Estimates for ideal, clean interfaces

{"formula": "Ni (110) deposited on SrMoO4 (001)", "xc": "ML-predicted r2SCAN+rVV10", "remark": "this method failed a lab check: work of separation", "ideal work of separation [J/m2]": 1.24}
{"formula": "Nb5B6 (010) deposited on ZrPtGe (001)", "xc": "ML-predicted r2SCAN+rVV10", "ideal work of separation [J/m2]": 4.09}
{"formula": "MgPd (100) deposited on TiSi2 (001) (Fddd)", "xc": "ML-predicted r2SCAN+rVV10", "ideal work of separation [J/m2]": 3.25}
{"formula": "Im-3m Li(110) on Fddd TiSi2(010)", "xc": "ML-predicted r2SCAN+rVV10", "ideal work of separation [J/m2]": 1.75}
{"formula": "NbSi2 (10-11) deposited on CdAs2 (100)", "xc": "ML-predicted r2SCAN+rVV10", "remark": "this method failed a lab check: work of separation", "ideal work of separation [J/m2]": 1.72}
{"formula": "Pm-3m HfIr3(100) on Cmc21 Bi2SiO5(100)", "xc": "ML-predicted r2SCAN+rVV10", "remark": "this method failed a lab check: work of separation", "ideal work of separation [J/m2]": 3.3}
{"formula": "TbMg (111) deposited on SrIn2P2 (0001)", "xc": "ML-predicted r2SCAN+rVV10", "remark": "this method failed a lab check: work of separation", "ideal work of separation [J/m2]": 2.18}
{"formula": "Ta6S (001) deposited on NiSi2 (111)", "xc": "ML-predicted r2SCAN+rVV10", "ideal work of separation [J/m2]": 4.16}
{"formula": "LuMg (100) deposited on Ti9Se2 (100)", "xc": "ML-predicted r2SCAN+rVV10", "ideal work of separation [J/m2]": 2.87}
{"formula": "Ba (110) in contact with SrMoO4 (112) (scheelite type)", "xc": "ML-predicted r2SCAN+rVV10", "remark": "this method failed a lab check: a work of adhesion's change between two substrates", "ideal work of separation [J/m2]": 0.98}
{"formula": "Fm-3m Rh(111) on I-42d SiO2(100)", "xc": "ML-predicted r2SCAN+rVV10", "remark": "this method failed a lab check: work of separation", "ideal work of separation [J/m2]": 2.04}
{"formula": "TbZn (110) deposited on MoGe2 (001)", "xc": "ML-predicted r2SCAN+rVV10", "ideal work of separation [J/m2]": 3.07}
{"formula": "SiGe (110) deposited on LaFeO3 (100)", "xc": "ML-predicted r2SCAN+rVV10", "ideal work of separation [J/m2]": 2.06}
{"formula": "BaMoO3 (110) deposited on SrN2O6 (110)", "xc": "ML-predicted r2SCAN+rVV10", "remark": "this method failed a lab check: work of separation", "ideal work of separation [J/m2]": 0.92}
{"formula": "PdGa (100) deposited on PdSi (101)", "xc": "ML-predicted r2SCAN+rVV10", "ideal work of separation [J/m2]": 2.21}
{"formula": "Ti3Al (0001) deposited on Lu2WO6 (100)", "xc": "ML-predicted r2SCAN+rVV10", "remark": "this method failed a lab check: work of separation", "ideal work of separation [J/m2]": 1.84}